Predictions of a model fitted to DFT for materials that may not exist.

film of trigonal Ta2N(10-10) on hexagonal CaP(10-10), fit 2 / ML-r²SCAN+rVV10 (remark: this method failed a lab check) / ideal work of separation (W_sep): 2.55 J m⁻²
YZr3N4 (space group R-3m, rhombohedral), (0001) slab / ML-DFT-r2SCAN / E_vac − EF: 3.55 eV